{"formula": "ZrSiO4(101) (zircon structure)–Y(0001) interface", "xc": "ML-r²SCAN+rVV10", "remark": "this method failed a lab check", "work of separation [J/m²]": 2.04}
{"formula": "Rh-Ir compound RhIr3", "sg": "I4/mmm, No. 139", "case": "(213) slab", "xc": "ML-r2SCAN", "work function [eV]": 5.10}
{"formula": "Rb2ZrCr2Ge9Se18", "sg": "R-3m", "xc": "ML-HSE06", "predicted band gap [eV]": 0.33}
{"formula": "CaVO2(AsO4)", "sg": "P21/c", "xc": "ML-r2SCAN", "hole mass [m_e]": 6.4}
{"formula": "ZnPuP2", "sg": "I-42d", "case": "neutral P vacancy, P-rich", "xc": "ML-r2SCAN", "formation energy [eV]": 1.66}
{"formula": "Y-Pd-Ga compound YPd2Ga2", "sg": "P-3m1, No. 164", "case": "(11-20) slab", "xc": "ML-r2SCAN", "work function [eV]": 4.08}
{"formula": "magnesium vanadium fluoride (MgVF4)", "sg": "Cmmm, No. 65", "case": "(001) slab", "xc": "ML-r2SCAN", "surface energy [J/m²]": 0.87}
{"formula": "Au", "sg": "Fm-3m", "case": "dilute Ru solute", "xc": "ML-r2SCAN", "heat of solution from its element [eV]": 1.41}
{"formula": "Cd2SO5", "sg": "Cm, No. 8", "xc": "ML-r2SCAN", "electronic permittivity by r2SCAN": 3.12}
{"formula": "SiSb4Se8", "sg": "Fm-3c, No. 226", "xc": "ML-r²SCAN+rVV10", "remark": "without LO-TO splitting", "highest zone-center phonon [cm⁻¹]": 341}
{"formula": "strontium manganese oxide (Sr2MnO3)", "sg": "Cmc21, No. 36", "xc": "ML-r2SCAN", "electronic permittivity": 3.76}
{"formula": "silver zinc titanium telluride (Ag2ZnTiTe4)", "sg": "I-42m, No. 121", "case": "interstitial Te (Te(i)), at the allowed chemical potentials that minimize its formation energy", "xc": "ML-r²SCAN+rVV10 with HSE06 band edges", "remark": "further charges may be stable", "formation energy with Fermi level in mid gap [eV]": 1.44}
{"formula": "YPt2(110)/ZnAs(001) interface", "xc": "ML-r²SCAN+rVV10 with HSE06 band edges", "remark": "this method failed a lab check", "electron barrier [eV]": 0.74}
{"formula": "C10H16N6NiO6", "sg": "C2221", "case": "(011) surface", "xc": "ML-r2SCAN", "ionization energy [eV]": 5.48}
{"formula": "lanthanum platinum nitride (La4PtN2)", "sg": "Cmcm, No. 63", "case": "N vacancy (V(N)) diffusion, path: the easiest", "xc": "ML-r²SCAN on a learned potential's paths", "migration barrier [eV]": 1.64}
{"formula": "β-Al0.5In0.25Ga1.25O3/β-AlGa0.75In0.25O3 heterojunction on β-Al0.75Ga1.25O3(−201)", "xc": "an ML model of a dielectric-dependent hybrid with spin–orbit coupling", "remark": "this method failed a lab check", "hole barrier from the first layer into the second [eV]": 0.21}
{"formula": "cobalt ruthenium silicide (Co2RuSi)", "sg": "Fddd, No. 70", "xc": "ML-r2SCAN", "formation energy [eV per atom]": -0.20}
{"formula": "amorphous 93WO3–5.3Ta2O5–1.6La2O3 (mol%)", "xc": "ML-r2SCAN", "remark": "a learned potential made the glass", "static dielectric constant": 12.4}
{"formula": "KCl(100) deposited on ScPtSb(100)", "xc": "ML-r²SCAN+rVV10", "remark": "this method failed a lab check", "work of separation [J/m²]": 0.52}
{"formula": "barium lanthanum osmium oxide (BaLaOsO4)", "sg": "P-3, No. 147", "xc": "ML-r²SCAN+U", "bulk modulus [GPa]": 125}
{"formula": "Mo with Co in solid solution (650 K)", "xc": "ML-r2SCAN", "free energy of segregation to grain boundaries [eV]": -1.05}
{"formula": "GeSe2 (germanium(IV) selenide)", "sg": "Pnnm, No. 58", "case": "(010) slab", "xc": "an ML model of the study of adsorption in HSE06 (starting from r²SCAN's structures)", "adsorption energy of H by HSE06 [eV]": 0.61}
{"formula": "Na2USeO7", "sg": "Ama2, No. 40", "case": "temp. 300 K", "xc": "ML-r2SCAN", "isotopically pure lattice thermal conductivity [W/(m K)]": 1.03}
{"formula": "strontium chromium nitride (Sr8Cr3N8)", "sg": "C2/m, No. 12", "xc": "ML-r2SCAN", "remark": "without LO-TO splitting", "highest zone-center phonon [cm⁻¹]": 806}